A fitted model's guesses

| crystal | method | remark | formation energy [eV/atom] |
|---|---|---|---|
| B0.29Te0.6Se0.11 glass | ML-r2SCAN+rVV10 | a learned potential made the glass | 0.0 |